Surrogate-model predictions

Calculations on one In atom in place of a host Hf atom immediately neighbouring S substituting for O in HfSiO4 (space group I41/amd) with surrogate HSE06 yield a binding energy (positive if they attract) (Fermi level at the valence band's top) of 1.59 eV.
With surrogate HSE06, we obtain for a complex of Na on the Mo site and interstitial Cu in 2H-MoS2 (space group P63/mmc) a binding energy, neutral complex from neutral partners of 2.21 eV.
With ML-HSE06, we obtain for a complex of aluminum at a hafnium site and a bromine atom occupying an oxygen site in HfZrO4 (space group Pc) (an ordered alloy) a binding energy (positive if they attract) (Al_Hf(0) + Br_O(+2) → Al_Hf–Br_O(+2)) of 1.82 eV.
With ML-HSE06, we obtain for Cl occupying one O site adjacent to a single N interstitial in monoclinic ZrO2 (space group P21/c) a reaction energy gain for Cl_O(+2) + N_i(+3) → Cl_O–N_i(+5) of -0.27 eV.
Calculations on the nearest-neighbour configuration of a single Pd atom replacing Si and Cl on the Si sublattice in silicon with ML-HSE06 yield a fixed-charge binding energy (q = +1) of 2 eV.
Calculations on a complex of substitutional F on the As sublattice and Te replacing an As atom in zinc-blende GaAs (space group F-43m) with ML-predicted HSE06 yield a neutral-state association energy of 0.59 eV.
With estimated HSE06, we obtain for the Se_O-Sr_Hf pair in monoclinic HfO2 a complex binding energy, Se_O(+4) + Sr_Hf(0) → Se_O–Sr_Hf(+4) of 3.29 eV.
With ML-predicted HSE06, we obtain for C on N's site next to Li on Si's site in β-Si3N4 (space group P63/m) a binding energy (positive if they attract) (C_N(-1) + Li_Si(-2) → C_N–Li_Si(-3)) of -0.33 eV.
With ML-HSE06, we obtain for Sb on In's site next to Zn on In's site in bixbyite In2O3 (space group Ia-3) a binding energy in the neutral charge state of 2.71 eV.
With surrogate HSE06, we obtain for the Al_N-Se_N pair in w-AlN a charge-conserving binding energy for Al_N(-2) + Se_N(+1) → Al_N–Se_N(-1) of 1.34 eV.
With ML-HSE06, we obtain for Ba occupying one Al site and a single In atom replacing Al on neighbouring sites in corundum (Al2O3) a charge-conserving binding energy for Ba_Al(+2) + In_Al(0) → Ba_Al–In_Al(+2) of 0.24 eV.
With ML-HSE06, we obtain for the K_B-Co_i complex in bulk hexagonal BN a fixed-charge binding energy (q = +1) of 3.17 eV.
With estimated HSE06, we obtain for the Nb_Ga-Sc_Ga pair in β-Ga2O3 an energy lowering upon pairing, Nb_Ga(0) + Sc_Ga(0) → Nb_Ga–Sc_Ga(0) of 0.12 eV.
With surrogate HSE06, we obtain for a single Si atom replacing N paired with the As_Ga substitutional defect at nearest-neighbour distance in alpha-GaN a binding energy when E_F lies at mid-gap of 2.16 eV.
Calculations on the Ca_La-Li_Al complex in rhombohedral perovskite LaAlO3 with surrogate HSE06 yield a neutral binding energy of 0.77 eV.
With ML-estimated HSE06, we obtain for a complex of Y at a site normally held by In and N at an interstitial site at nearest-neighbour separation in zinc-blende InP (space group F-43m) an energy gain upon Y_In(0) + N_i(+1) → Y_In–N_i(+1) of 0.38 eV.
With ML-HSE06, we obtain for indium replacing a gallium atom paired with a vacancy on the gallium site in zinc-blende GaP a binding energy (attraction positive) for In_Ga(0) + v_Ga(0) → In_Ga–v_Ga(0) of 0.15 eV.
Calculations on a nearest-neighbor pair of substitutional Se on the O sublattice and Cl at an O site in bixbyite Y2O3 with ML-HSE06 yield a neutral binding energy of 0.38 eV.
With ML-HSE06, we obtain for O on C's site next to interstitial Mn in diamond a binding energy at E_F = the valence band's top of 0.18 eV.
With estimated HSE06, we obtain for As on Si's site next to H on Si's site in 4H-SiC (space group P63mc) a binding energy (positive if they attract) (As_Si(+1) + H_Si(-1) → As_Si–H_Si(0)) of 0.71 eV.
Calculations on the Se monovacancy adjacent to P on the Se sublattice in zinc-blende ZnSe with estimated HSE06 yield a binding energy of the +1 complex of 0.8 eV.
Calculations on the C_Si-Li_i pair in zinc-blende SiGe (space group F-43m) (an ordered alloy) with ML-predicted HSE06 yield a binding energy (positive if they attract) (between neutral defects) of -0.06 eV.
With estimated HSE06, we obtain for O on N's site next to Ta on Si's site in sinoite (Si2N2O) an energy lowering upon pairing, O_N(0) + Ta_Si(0) → O_N–Ta_Si(0) of 2.38 eV.
With ML-predicted HSE06, we obtain for a single Sr atom replacing Ti next to Zr occupying one Ti site in rutile TiO2 (space group P42/mnm) a binding energy (positive if they attract) (between neutral defects) of -0.03 eV.